Predictions of a model fitted to DFT for known or invented materials (not simulated directly).

tetragonal SnPb3S4 (P4/mmm) / ML-HSE06 / predicted smallest direct band-gap energy E_g,dir: 0.40 eV
orthorhombic HfPtO4 (Cmmm) / ML-r2SCAN+U / predicted smallest direct band-gap energy E_g,dir: 0.95 eV
CsYGe (Pnma) / ML-HSE06 / predicted smallest direct band-gap energy E_g,dir: 1.06 eV
tetragonal AgNdSeO4 (I-4) / ML-HSE06 (remark: 4f levels left out) / predicted smallest direct band-gap energy E_g,dir: 4.25 eV
hexagonal CdCs6S4 (P6_3mc) / ML-HSE06 / predicted smallest direct band-gap energy E_g,dir: 2.86 eV
orthorhombic N2S7F6 (Cmc2_1) / ML-HSE06 / predicted smallest direct band-gap energy E_g,dir: 3.72 eV
rhombohedral MnScLi9B2O10 (R3c) / ML-HSE06 / predicted smallest direct band-gap energy E_g,dir: 4.37 eV
Nd4Si3O12 (I-43d) / ML-HSE06 (remark: 4f levels left out) / predicted smallest direct band-gap energy E_g,dir: 6.41 eV